Surrogate-model predictions

{"compound": "molybdenite (MoS2)", "space_group": "P63/mmc", "system": "(v_Mo + Nb_Mo) complex", "method": "estimated HSE06 hybrid DFT", "remark": "shallow levels aren't counted", "trap level Et − Ev (2-/3-) [eV]": 1.21}
{"compound": "zinc-blende GaAs", "system": "(Si_Ga + F_As) complex", "method": "ML-predicted HSE06 hybrid DFT", "remark": "shallow levels aren't counted", "trap level Et − Ev (-/3-) [eV]": 1.34}
{"compound": "wurtzite GaN", "space_group": "P63mc", "system": "interstitial Ga next to interstitial Ga", "method": "estimated HSE06 hybrid DFT", "remark": "shallow levels aren't counted", "trap level Et − Ev (5+/4+) [eV]": 0.84}
{"compound": "MgO", "space_group": "Fm-3m", "system": "F on O's site next to O on Mg's site", "method": "ML-HSE06 hybrid DFT", "remark": "shallow levels aren't counted", "trap level Et − Ev (-/2-) [eV]": 5.56}
{"compound": "rhombohedral AlLaO3", "space_group": "R-3c", "system": "(Na_La + Ga_La) complex", "method": "ML-estimated HSE06 hybrid DFT", "remark": "shallow levels aren't counted", "trap level Et − Ev (-/2-) [eV]": 0.71}
{"compound": "h-BN", "space_group": "P63/mmc", "system": "Cu on B's site next to Mn on B's site", "method": "ML-estimated HSE06 hybrid DFT", "remark": "shallow levels aren't counted", "trap level Et − Ev (+/0) [eV]": 1.27}
{"compound": "wurtzite AlN", "space_group": "P63mc", "system": "C on Al's site next to O on N's site", "method": "ML-estimated HSE06 hybrid DFT", "remark": "shallow levels aren't counted", "trap level Et − Ev (2+/+) [eV]": 3.16}
{"compound": "bromellite (BeO)", "system": "(Cu_Be + B_Be) complex", "method": "estimated HSE06 hybrid DFT", "remark": "shallow levels aren't counted", "trap level Et − Ev (2+/+) [eV]": 0.39}